LiCr(TeO3)2 (P2_1), (011) slab; ML-r²SCAN+U+rVV10; VBM depth below vacuum: 5.46 eV
R-3m TlErS2(0001) on Fd-3m Si(110), fit 2; ML-r²SCAN+rVV10 with HSE06 band edges (remark: 4f levels left out); valence-band edge of the film above that of the substrate: 0.37 eV
KNaEuNbO5 (P4/nmm), (203) surface; ML-r2SCAN; VBM depth below vacuum: 3.95 eV
Ca4Ge6O19 (Pm); ML-r2SCAN; estimated E_gap: 2.50 eV
RbY3Cu2Te6 (C2/m), (20-1) surface; an ML model of the study of adsorption in HSE06+D4 (starting from r²SCAN's structures); CO adsorption energy (HSE06+D4): -0.62 eV
Cs2TeCl6 (110) with an Ag (111) overlayer; ML-r²SCAN+rVV10 with HSE06 band edges (remark: this method failed a lab check); n-type SBH: 0.57 eV
Cs4SrMg4F14 (Cm); ML-r2SCAN; electron effective mass: 0.49 mₑ
P6/mmm YSi2(10-11) on P21/m ZrS3(001); ML-r²SCAN+rVV10 with HSE06 band edges (remark: this method failed a lab check); n-type SBH: 0.12 eV
RbTbS2 (0001)/Ge (110) heterojunction; ML-r²SCAN+rVV10 with HSE06 band edges (remark: 4f levels left out); valence-band edge of the film above that of the substrate: -0.45 eV
Ti25.2Bi4Nb2.7Zr1.7O66.4 glass; ML-r²SCAN+rVV10 (remark: a learned potential made the glass); formation energy relative to the pure elements: -3.09 eV per atom
Cu4SnP10 (R3m), O on P's site; ML-r²SCAN with HSE06 band edges (remark: further charges may be stable); (0/1+) donor level above the valence band: 0.95 eV
K3Rb9V4O16 (P-1); ML-HSE06, on the structure from r²SCAN; high-frequency dielectric constant (HSE06): 2.62
Si20Mg16.1Al3.1O60.8 glass; ML-r²SCAN+rVV10 (remark: a learned potential made the glass); Young's modulus: 94 GPa
BaZn2P2 (P-1); ML-r2SCAN; isotopically pure average lattice thermal conductivity at room temperature (r2SCAN, BTE): 2.91 W m⁻¹ K⁻¹
CoZn3 (I4/mmm), (100) slab; ML-r2SCAN; surface energy: 1.40 J/m^2
Ba2PdP (Fm-3m); ML-HSE06; estimated E_gap: 0.00 eV